ML-r2SCAN+rVV10 gives Cs18Rb12Po6Te4O5 [Immm] a spacing of the two lowest CBs of 0.3 eV. ML-r2SCAN+U gives monoclinic Ni3FeAs4O16 [No. 6] a K of 66 GPa. ML-r2SCAN+U gives monoclinic GaMnLa2O6 [No. 14] a vibrational contribution to the free energy at 298 K of 27 meV/atom. ML-r2SCAN gives Cu9Pt2O6(B2O5)2(BO3)2 [P-1] a predicted change in band gap per unit volumetric strain of -0.5 eV. ML-HSE06 + spin-orbit coupling predicts that the GaSb/In0.0625Al0.9375As0.375Sb0.625 interface grown on GaSb(110) has a predicted E_g(second layer) of 1.5 eV. ML-r2SCAN gives orthorhombic Ti2HgCaO6 [No. 31] a C13 of 119 GPa. ML-r2SCAN predicts that La3Ga2Cu3Pt5 [Fm-3m] has a bandgap calculated with spin–orbit coupling (SOC) of 0.0 eV. ML-r2SCAN+U+rVV10 gives triclinic SrRaF4 [No. 1] a c-axis hole effective mass of 12 m_e. ML-r2SCAN gives monoclinic AgSbSeS [No. 6] a κ_min of 0.38 W/mK. ML-r2SCAN with HSE06's shift predicts that amorphous Si77Lu23 oxynitride with 37% N (remark: a learned potential made the glass; this method failed a lab check) has a real part of the refractive index at 633 nm of 1.81. ML-r2SCAN gives rhombohedral IrBi3O6 [No. 148] a reflectance R (hν < E_g) of 0.21. ML-r2SCAN+rVV10 gives AsO2 [P-1] a highest LO phonon frequency at Γ of 919 cm^-1.